We used a machine-learned model to estimate what the named method would give for every value below; these are not calculations or measurements. Some random noise has been added.

At the surrogate HSE06 level, the neutral-state binding energy for a defect pair in 4H-SiC with interstitial F next to interstitial Ru is 2.1 eV.
For the binding energy (cost of moving the two defects far apart, all species neutral) for H on the O sublattice in the first coordination shell of the In_Ge substitutional defect in rutile GeO2, the surrogate HSE06 value is 1.5 eV.
At the surrogate HSE06 level, the pair dissociation energy (energy needed to split the neutral pair into isolated neutral defects) for SiGe, ordered as zinc blende (the real alloy is random) with Pt on the Ge sublattice sitting right next to one W atom in place of a host Ge atom is 0.7 eV.
The entry for substitutional Ga at the Ag/Si(110) interface (remark: an idealized interface) records the surrogate r2SCAN segregation energy (minimum dopant energy over interface sites minus its energy within the semiconductor) as -0.4 eV.
Evaluating the pair binding energy (neutral charge states, negative if unbound) for a defect pair in bixbyite Y2O3 with an extra Sc atom between lattice sites next to interstitial Fe with surrogate HSE06 gives about 0.8 eV.
Property: interfacial work of separation (both surfaces relaxed, impurity retained by the one that binds it more strongly); system: the Ni(111)-on-SrMoO4(001) (scheelite structure) interface carrying an amount of C equivalent to 1/3 ML (remark: not checked against measurements); surrogate r2SCAN value: 0.6 J/m².
The surrogate HSE06 data give the defect binding energy (pair and separate parts all uncharged, positive means bound) for an extra Ag atom between lattice sites with Sr on a host lattice site as its nearest neighbour in Si (Fd-3m) as 2.70 eV.
According to surrogate r2SCAN, the segregation energy (dopant energy at the best interface site minus that inside the semiconductor) for Fe at an interstitial site at the interface of SiGe(001) with an overlayer of Ni2Si (Co2Si type) (remark: an idealized interface) equals -2.4 eV.
We consider Si substituting for O immediately neighbouring the Fe_Be substitutional defect in wurtzite BeO, for which the surrogate HSE06 binding energy (drop in energy from two distant neutral defects to one neutral pair) is 6.9 eV.
For the binding energy (cost of moving the two defects far apart, all species neutral) for the Al_i defect in the first coordination shell of the Ba_Si substitutional defect in silicon, the surrogate HSE06 value is 3.6 eV.
The surrogate r2SCAN prediction for the energy of segregation (dopant at the optimal interface site minus dopant in the semiconductor) of Te on a host lattice site sitting between the TiAl (L10) film and the Si(110) surface (remark: an idealized interface) is -2.49 eV.
The surrogate r2SCAN bulk-to-interface transfer energy (dopant energy at the best interface site minus that in the semiconductor) for W at an interstitial site at the interface between YCu5 (relaxed from COD 2106139) and Si(001) (remark: an idealized interface) is -1.87 eV.
Result for a film of Cu(111) on ZrN(110) (rock salt structure) with a sheet density of 6.8e14 B atoms per cm² at the interface (remark: not checked against measurements), surrogate r2SCAN level, relaxed separation energy per unit area: about 2.60 J/m2.
Our surrogate r2SCAN estimate of the interfacial dopant segregation energy for a single vanadium interstitial at the interface that Si(001) forms with Mo (remark: an idealized interface) is about -2.3 eV.
Entry for the Cu(111)/Sr-ended SrMoO3(001) (cubic perovskite structure) stack with 1.3e15 C atoms per square centimetre between the layers (remark: not checked against measurements): surrogate r2SCAN work of separation (relaxed separated slabs minus the joined interface, per unit area, with the impurity on its preferred side) = 1.2 J/m2.
